Note: every value here is a machine-learned estimate of the named method's result; none was calculated or measured. Some random noise has been added.

Method: ML-estimated hybrid DFT (HSE06); property: binding energy (positive if they attract) (between neutral defects); structure: a Pt substitutional on Ge complexed with a Ga substitutional on Si in zinc-blende Si0.5Ge0.5 (F-43m, cubic, ordered arrangement of the alloy atoms); value: 0.0 eV.
[ML-estimated hybrid DFT (HSE06)] The binding energy E_b for neutral defects (positive = bound) for P replacing Si paired with Mn replacing Si (P_Si–Mn_Si) in zinc-blende Si0.5Ge0.5 (F-43m, alloy in an ordered configuration) is 1.5 eV.
The short answer is that the ML-estimated r2SCAN+rVV10 work of adhesion (energy per area to part the interface into relaxed surfaces, leaving the impurity where the energy is lower) for the Cu(111)/TiO₂(110) (rutile type) interface with B at a dose of 3.9e14 cm^-2 (remark: this method failed a lab check: a work of adhesion's change between two substrates) is 1.55 J/m2.
Entry for a La-vacancy complex (LaSi–VSi) in silicon-I: ML-estimated hybrid DFT (HSE06) binding energy for neutral pair from neutral constituents (positive if bound) = about 3.3 eV.
For the P-Hf pair (P_Ge–Hf_i) in α-Ge, the ML-estimated hybrid DFT (HSE06) pair binding energy for neutral pair from neutral constituents (isolated defects minus complex) is 1.30 eV.
Note on substitutional platinum on the silicon site next to substitutional strontium on the silicon site in zinc-blende SiGe (compositionally ordered alloy): binding energy (positive if they attract) (between neutral defects) with ML-estimated hybrid DFT (HSE06) is 0.8 eV.
The table lists the ML-estimated hybrid DFT (HSE06) total binding energy (neutral cluster relative to all its separate neutral parts, positive if bound) for a vacancy decorated with two P and two Be on adjacent substitutional sites in diamond-cubic Ge (Fd-3m) as 4.1 eV.
ML-estimated hybrid DFT (HSE06) predicts the interstitial trapping energy (energy before capture minus energy after, neutral charge states throughout) for diamond-cubic Ge (Fd-3m) containing Ta at an interstitial site attached to a cluster of four Ga substituted next to a vacancy to be 2.42 eV.
With the ML-estimated DFT (r2SCAN) functional, the segregation energy (final minus initial energy as the dopant leaves the semiconductor interior for the best interface site) for the ZrW₂/Si(100) interface with As occupying one Si site (remark: an idealized interface) works out to -0.5 eV.
The predicted interfacial work of separation for the interface between Rh(001) and spinel-structured MgGa₂O₄(001) containing B at 7.2 atoms per nm² (remark: this method failed a lab check: a work of adhesion's change between two substrates), using ML-estimated r2SCAN+rVV10, is 1.60 J/m2.
In ML-estimated hybrid DFT (HSE06), the binding energy of the complex (neutral defects, energy released on pairing) associated with the (Re_W + Si_S) complex in 2H-tungsten(IV) sulfide (P6_3/mmc) is 0.8 eV.
If you need the complex binding energy (positive = bound) for neutral defects for the vacancy–S complex (Va_Si–S_i) in sinoite (Si2N2O), ML-estimated hybrid DFT (HSE06) gives about 7.65 eV.
For an extra Cr atom between lattice sites placed at the Ir-on-Si(110) interface (remark: an idealized interface), ML-estimated DFT (r2SCAN) gives the segregation energy per dopant atom as -1.9 eV.
Based on ML-estimated DFT (r2SCAN), the relaxed interfacial work of separation for V(110) in contact with lithium niobate-structured LiTaO₃(101̄0) across an interface containing Cr impurities at 6.4e14 cm⁻² (remark: not checked against measurements) is estimated at 1.65 J/m2.
The binding energy (positive if they attract) (between neutral defects) that ML-estimated hybrid DFT (HSE06) assigns to the complex formed by C at an interstitial site and a F-for-O substitution ($\mathrm{C_{i}}$–$\mathrm{F_{O}}$) in cuprous oxide (#224) is 2.8 eV.
ML-estimated r2SCAN+rVV10 | Cr(110) bonded to Si₃N₄(101̄0) (β-silicon nitride type) with H at 9.1 atoms per nm² in between (remark: this method failed its lab check) | relaxed separation energy per unit area | 2.14 J/m2
The value we adopt for the ML-estimated DFT (r2SCAN) segregation energy (energy change on moving the dopant from inside the semiconductor to its most stable interface site) of In substituting for Si at the interface that SiGe(100) forms with YGe (remark: an idealized interface) is -0.7 eV.
For an interface holding an amount of Cr equivalent to 0.18 ML between Au(111) and X2 oxyorthosilicate-structured Y₂SiO₅(1̄11) (remark: this method failed a lab check: a work of adhesion's change between two substrates), we find the ML-estimated r2SCAN+rVV10 relaxed work of separation (impurity left on the energetically preferred surface) to be 1.5 J/m2.
